Learned estimates of DFT results for materials that may not exist:

Crystal & Theory & Remark & Result \\
\hline
In$_{0.6875}$Al$_{0.3125}$As/InP heterojunction, pseudomorphic on GaAs(001) & ML-HSE06 with spin–orbit coupling & this method failed a lab check & ΔE$_{c}$ (InP relative to In$_{0.6875}$Al$_{0.3125}$As) -0.01 eV \\
Al0.625Ga0.375As0.375P0.625/Al0.8125Ga0.1875As on GaAs(110) & ML-HSE06 with spin–orbit coupling & this method failed a lab check & ΔE$_{c}$ (Al$_{0.8125}$Ga$_{0.1875}$As relative to Al$_{0.625}$Ga$_{0.375}$As$_{0.375}$P$_{0.625}$) 0.08 eV \\
Hg$_{0.5625}$Cd$_{0.4375}$Se/ZnTe heterojunction, pseudomorphic on GaSb(001) & ML-HSE06 with spin–orbit coupling & this method failed a lab check & ΔE$_{c}$ (ZnTe relative to Hg$_{0.5625}$Cd$_{0.4375}$Se) 1.72 eV \\
ZnO/In$_{0.125}$Al$_{0.875}$N heterojunction, pseudomorphic on CdO(10$\bar{1}$0) & ML-HSE06 with spin–orbit coupling & this method failed a lab check & ΔE$_{c}$ (In$_{0.125}$Al$_{0.875}$N relative to ZnO) 0.84 eV \\
Mg$_{0.375}$Cd$_{0.125}$Zn$_{0.5}$O/AlN heterojunction, pseudomorphic on AlN(0001) & ML-HSE06 with spin–orbit coupling & this method failed a lab check & ΔE$_{c}$ (AlN relative to Mg$_{0.375}$Cd$_{0.125}$Zn$_{0.5}$O) 1.63 eV \\
GaAs0.5625Sb0.4375/Al0.1875Ga0.8125P on GaAs(001) & ML-HSE06 with spin–orbit coupling & this method failed a lab check & ΔE$_{c}$ (Al$_{0.1875}$Ga$_{0.8125}$P relative to GaAs$_{0.5625}$Sb$_{0.4375}$) -0.16 eV \\
Ge/GaAs$_{0.8125}$P$_{0.1875}$ heterojunction, pseudomorphic on Ge(001) & ML-HSE06 with spin–orbit coupling & this method failed a lab check & ΔE$_{c}$ (GaAs$_{0.8125}$P$_{0.1875}$ relative to Ge) 0.08 eV \\
InAs$_{0.1875}$P$_{0.8125}$/In$_{0.375}$Al$_{0.5}$Ga$_{0.125}$As heterojunction, pseudomorphic on GaAs(001) & ML-HSE06 with spin–orbit coupling & this method failed a lab check & ΔE$_{c}$ (In$_{0.375}$Al$_{0.5}$Ga$_{0.125}$As relative to InAs$_{0.1875}$P$_{0.8125}$) 0.41 eV \\
GaSb/Al$_{0.6875}$Ga$_{0.3125}$As$_{0.6875}$Sb$_{0.3125}$ heterojunction, pseudomorphic on AlSb(110) & ML-HSE06 with spin–orbit coupling & this method failed a lab check & ΔE$_{c}$ (Al$_{0.6875}$Ga$_{0.3125}$As$_{0.6875}$Sb$_{0.3125}$ relative to GaSb) -0.13 eV \\
Al$_{0.875}$Ga$_{0.125}$As$_{0.75}$P$_{0.25}$/In$_{0.1875}$Ga$_{0.8125}$As$_{0.25}$P$_{0.75}$ heterojunction, pseudomorphic on InAs(001) & ML-HSE06 with spin–orbit coupling & this method failed a lab check & ΔE$_{c}$ (In$_{0.1875}$Ga$_{0.8125}$As$_{0.25}$P$_{0.75}$ relative to Al$_{0.875}$Ga$_{0.125}$As$_{0.75}$P$_{0.25}$) -0.19 eV \\
Al$_{0.0625}$Ga$_{0.9375}$As$_{0.5}$Sb$_{0.5}$/AlAs$_{0.5}$Sb$_{0.5}$ heterojunction, pseudomorphic on InP(001) & ML-HSE06 with spin–orbit coupling & this method failed a lab check & ΔE$_{c}$ (AlAs$_{0.5}$Sb$_{0.5}$ relative to Al$_{0.0625}$Ga$_{0.9375}$As$_{0.5}$Sb$_{0.5}$) 0.31 eV \\
Al0.8125Ga0.1875Sb/Al0.5Ga0.5Sb on Al0.875Ga0.125Sb(110) & ML-HSE06 with spin–orbit coupling & this method failed a lab check & ΔE$_{c}$ (Al$_{0.5}$Ga$_{0.5}$Sb relative to Al$_{0.8125}$Ga$_{0.1875}$Sb) -0.14 eV \\
In0.625Al0.375As0.5Sb0.5/GaSb on GaSb(001) & ML-HSE06 with spin–orbit coupling & this method failed a lab check & ΔE$_{c}$ (GaSb relative to In$_{0.625}$Al$_{0.375}$As$_{0.5}$Sb$_{0.5}$) 0.18 eV \\
Si$_{0.6875}$Ge$_{0.3125}$/Si$_{0.46875}$Ge$_{0.40625}$Sn$_{0.125}$ heterojunction, pseudomorphic on Si$_{0.25}$Ge$_{0.75}$(001) & ML-HSE06 with spin–orbit coupling & this method failed a lab check & ΔE$_{c}$ (Si$_{0.46875}$Ge$_{0.40625}$Sn$_{0.125}$ relative to Si$_{0.6875}$Ge$_{0.3125}$) 0.32 eV \\
InSb/Mg$_{0.1875}$Cd$_{0.8125}$S$_{0.4375}$Te$_{0.5625}$ heterojunction, pseudomorphic on InSb(110) & ML-HSE06 with spin–orbit coupling & this method failed a lab check & ΔE$_{c}$ (Mg$_{0.1875}$Cd$_{0.8125}$S$_{0.4375}$Te$_{0.5625}$ relative to InSb) 0.03 eV \\
In$_{0.125}$Ga$_{0.875}$As$_{0.8125}$P$_{0.1875}$/In$_{0.375}$Al$_{0.5}$Ga$_{0.125}$As heterojunction, pseudomorphic on GaAs(001) & ML-HSE06 with spin–orbit coupling & this method failed a lab check & ΔE$_{c}$ (In$_{0.375}$Al$_{0.5}$Ga$_{0.125}$As relative to In$_{0.125}$Ga$_{0.875}$As$_{0.8125}$P$_{0.1875}$) 0.18 eV \\
MgS$_{0.4375}$Se$_{0.5625}$/Si$_{0.03125}$Ge$_{0.96875}$ heterojunction, pseudomorphic on GaAs(001) & ML-HSE06 with spin–orbit coupling & this method failed a lab check & ΔE$_{c}$ (Si$_{0.03125}$Ge$_{0.96875}$ relative to MgS$_{0.4375}$Se$_{0.5625}$) -0.38 eV \\
GaAs$_{0.3125}$Sb$_{0.6875}$/In$_{0.5}$Al$_{0.5}$As heterojunction, pseudomorphic on GaSb(001) & ML-HSE06 with spin–orbit coupling & this method failed a lab check & ΔE$_{c}$ (In$_{0.5}$Al$_{0.5}$As relative to GaAs$_{0.3125}$Sb$_{0.6875}$) 0.06 eV \\
In$_{0.3125}$Ga$_{0.6875}$As$_{0.3125}$Sb$_{0.6875}$/InAs heterojunction, pseudomorphic on InP(001) & ML-HSE06 with spin–orbit coupling & this method failed a lab check & ΔE$_{c}$ (InAs relative to In$_{0.3125}$Ga$_{0.6875}$As$_{0.3125}$Sb$_{0.6875}$) -0.63 eV \\
InP$_{0.875}$Sb$_{0.125}$/In$_{0.8125}$Ga$_{0.1875}$As$_{0.25}$P$_{0.75}$ heterojunction, pseudomorphic on InP(001) & ML-HSE06 with spin–orbit coupling & this method failed a lab check & ΔE$_{c}$ (In$_{0.8125}$Ga$_{0.1875}$As$_{0.25}$P$_{0.75}$ relative to InP$_{0.875}$Sb$_{0.125}$) 0.01 eV \\
Si$_{0.375}$Ge$_{0.625}$/In$_{0.25}$Al$_{0.125}$Ga$_{0.625}$As heterojunction, pseudomorphic on Ge(110) & ML-HSE06 with spin–orbit coupling & this method failed a lab check & ΔE$_{c}$ (In$_{0.25}$Al$_{0.125}$Ga$_{0.625}$As relative to Si$_{0.375}$Ge$_{0.625}$) 0.00 eV \\
ZnS0.125Te0.875/In0.8125Al0.1875As0.9375Sb0.0625 on InP(001) & ML-HSE06 with spin–orbit coupling & this method failed a lab check & ΔE$_{c}$ (In$_{0.8125}$Al$_{0.1875}$As$_{0.9375}$Sb$_{0.0625}$ relative to ZnS$_{0.125}$Te$_{0.875}$) -1.16 eV \\
GaAs0.9375Sb0.0625/Al0.25Ga0.75As on Ge(110) & ML-HSE06 with spin–orbit coupling & this method failed a lab check & ΔE$_{c}$ (Al$_{0.25}$Ga$_{0.75}$As relative to GaAs$_{0.9375}$Sb$_{0.0625}$) 0.21 eV \\
Zn$_{0.8125}$Cd$_{0.1875}$S$_{0.0625}$Se$_{0.9375}$/In$_{0.5625}$Al$_{0.4375}$As$_{0.125}$P$_{0.875}$ heterojunction, pseudomorphic on InP(001) & ML-HSE06 with spin–orbit coupling & this method failed a lab check & ΔE$_{c}$ (In$_{0.5625}$Al$_{0.4375}$As$_{0.125}$P$_{0.875}$ relative to Zn$_{0.8125}$Cd$_{0.1875}$S$_{0.0625}$Se$_{0.9375}$) 0.36 eV \\